Estimates for ideal, clean interfaces

Within ML-r2SCAN+rVV10, the tetragonal TiAl (001)/cubic ScAuSn (100) interface (remark: this method failed a lab check: work of separation) is found to have a work per unit area to separate the interface into two free surfaces of 3.17 J m⁻².

Within ML-r2SCAN+rVV10, the antiperovskite Ti3AlC (100)/rhombohedral LaCuO2 (01-12) interface (remark: this method failed a lab check: work of separation) is found to have a work per unit area to separate the interface into two free surfaces of 2.21 J m⁻².

the β′-TaRu (110)/cubic Mo3Si (100) interface was studied in ML-r2SCAN+rVV10, where its work per unit area to separate the interface into two free surfaces equals 4.97 J m⁻².

Within ML-r2SCAN+rVV10, the orthorhombic W2C (111)/tetragonal NbAs (101) interface is found to have a work per unit area to separate the interface into two free surfaces of 3.63 J m⁻².

Within ML-r2SCAN+rVV10, the perovskite GdScO3 (100)/orthorhombic Sr2Ta2O7 (010) interface is found to have a work per unit area to separate the interface into two free surfaces of 1.39 J m⁻².

the cubic CdSe (110)/cubic ScPtSb (100) interface was studied in ML-r2SCAN+rVV10, where its work per unit area to separate the interface into two free surfaces equals 0.89 J m⁻².

Within ML-r2SCAN+rVV10, the cubic Co2MnSi (111)/rhombohedral KPrTe2 (0001) interface (remark: this method failed a lab check: work of separation) is found to have a work per unit area to separate the interface into two free surfaces of 0.59 J m⁻².

Within ML-r2SCAN+rVV10, P42/mnm IrO2(110) on Pnnm CaCl2(100) (remark: this method failed a lab check: work of separation) is found to have a work per unit area to separate the interface into two free surfaces of 1.52 J m⁻².

Within ML-r2SCAN+rVV10, the trigonal Ge2As2Te5 (0001)/trigonal Pd3P2S8 (0001) interface is found to have a work per unit area to separate the interface into two free surfaces of 0.17 J m⁻².

the TiSi2-type RuAl2 (001)/cubic GaAs (100) interface was studied in ML-r2SCAN+rVV10, where its work per unit area to separate the interface into two free surfaces equals 1.84 J m⁻².

the orthorhombic Y4C5 (010)/cubic V3Si (110) interface was studied in ML-r2SCAN+rVV10, where its work per unit area to separate the interface into two free surfaces equals 4.32 J m⁻².

Within ML-r2SCAN+rVV10, the tetragonal HfO2 (001)/monoclinic MgWO4 (010) interface is found to have a work per unit area to separate the interface into two free surfaces of 0.89 J m⁻².

Within ML-r2SCAN+rVV10, the kagome CoSn (20-21)/orthorhombic Sr2Ge (100) interface (remark: this method failed a lab check: work of separation) is found to have a work per unit area to separate the interface into two free surfaces of 1.3 J m⁻².

Within ML-r2SCAN+rVV10, the monoclinic YNbO4 (22-1)/rhombohedral GeSb2Te4 (0001) interface is found to have a work per unit area to separate the interface into two free surfaces of 0.34 J m⁻².

the hexagonal Mg (10-10)/B2 TbMg (110) interface was studied in ML-r2SCAN+rVV10, where its work per unit area to separate the interface into two free surfaces equals 1.43 J m⁻².

the Li (110)/WO3 (010) interface was studied in ML-r2SCAN+rVV10 (remark: this method failed a lab check: a work of adhesion's change between two substrates), where its reversible work per unit area to separate the interface into two free surfaces equals 2.69 J m⁻².

I41/amd Sn(110) on R-3m Y2C(0001) was studied in ML-r2SCAN+rVV10, where its work per unit area to separate the interface into two free surfaces equals 2.39 J m⁻².

Within ML-r2SCAN+rVV10, the Pd (001)/Zr-terminated Zr2SnC (0001) interface (remark: this method has passed no lab check, and failed one on pairs that react) is found to have a reversible work per unit area to separate the interface into two free surfaces of 5.39 J m⁻².

the AuCu3-type TmIn3 (110)/cubic Laves phase NdPt2 (110) interface was studied in ML-r2SCAN+rVV10, where its work per unit area to separate the interface into two free surfaces equals 2.9 J m⁻².

P63/mcm Zr5Al3C(0001) on I4/m Ta4N5(100) was studied in ML-r2SCAN+rVV10, where its work per unit area to separate the interface into two free surfaces equals 3.38 J m⁻².

the orthorhombic BaZnF4 (010)/chalcopyrite MgGeAs2 (110) interface was studied in ML-r2SCAN+rVV10, where its work per unit area to separate the interface into two free surfaces equals 0.67 J m⁻².

the cubic YMg (111)/hexagonal GaN (10-10) interface was studied in ML-r2SCAN+rVV10 (remark: this method failed a lab check: work of separation), where its work per unit area to separate the interface into two free surfaces equals 2.42 J m⁻².

the orthorhombic Y4C5 (010)/α-Ti2Se (100) interface was studied in ML-r2SCAN+rVV10, where its work per unit area to separate the interface into two free surfaces equals 2.85 J m⁻².

the tetragonal Ti5Si4 (001)/MAX-phase Zr2InN (0001) interface was studied in ML-r2SCAN+rVV10, where its work per unit area to separate the interface into two free surfaces equals 3.37 J m⁻².